Approximate values: calculated results with some random noise added.

Checked the approximate r²SCAN+rVV10 unrelaxed W_sep for monolayer WSSe (S side down) on Al(100) and got about 0.2 J/m².
Note on Cl_i at the Ge/Si(110) heterointerface (0.8×10¹⁴/cm²) (remark: another sort of site lies lower): E_seg (from bulk Si) with approximate r²SCAN is about -0.25 eV.
Approximate r²SCAN+rVV10 predicts the work of interfacial separation for P42/mnm Ti2N(110) on C2/m Ni3Sn4(20-1) to be about 3.70 J/m².
Within the approximate r²SCAN approximation, the energy at the Al site in bulk In0.5Al0.5As relative to the main interface site for Be in place of Al or In at the interface of In0.5Al0.5As on InP(001) (1.43×10¹⁴ per cm²) takes the value 0.00 eV.
The approximate r²SCAN migration barrier in all three dimensions for interstitial Pd (Pd(i)) diffusion in zinc-blende GaSb (q = 0) is 0.60 eV.
Evaluating the highest TS energy among impurity hops for vacancy-mediated N diffusion on the Se sublattice in bulk 2H-WSe2 (q = -1) with approximate HSE gives about 3.1 eV.
Within the approximate HSE approximation, the migration energy in the (0 0 1) plane for interstitial B (B(i)) diffusion in bulk 2H-WSe2 (q = -1) takes the value about 1.52 eV.
Based on approximate r²SCAN, the segregation energy from bulk In0.5Al0.5As for Ge_Al, Ge_Ga or Ge_In at the In0.5Al0.5As/In0.5Ga0.5As(001) interface (1.44×10¹⁴/cm²) is estimated at about -0.1 eV.
Estimated migration barrier in all three dimensions for Mg migration by the vacancy mechanism in Ni (Fm-3m, fcc, on Ni's site, paired with a vacancy of Ni) (approximate r²SCAN): 1.27 eV.
In this work, the E_seg per defect for a (20-23) grain boundary in Ru with O in hole 3 at the approximate r²SCAN (Ansatz, on a learned potential's structure, mesh ang: 32) level is -0.87 eV.
Note that the approximate HSE06 + spin-orbit coupling valence band step from the second layer to the first layer for the interface of MgSe with CdSe, (001) orientation, at the in-plane lattice constant of GaSb is -0.65 eV.
At the approximate r²SCAN+rVV10 with HSE06 band edges level, the valence band step from the top layer to the bottom layer for PtSTe on HfS2 (remark: unreliable, as it has next to no gap; this method failed a lab check: barrier for holes) is about -1.47 eV.
With exchange and correlation described by approximate HSE, the segregation energy from bulk Si0.5Ge0.5 for the H interstitial at the interface between Si0.5Ge0.5 and the Ge(001) substrate (1.55×10¹⁴/cm²) (remark: the alloy is an ordered stand-in) is about 0.0 eV.
